# Approximate values from a learned model

When Re3Mg on amorphous Al2O3 with 7 O/nm² between them is calculated with ML-r2SCAN (remark: a learned potential made the glass; this method failed a lab check), the eWF is 3.9 eV.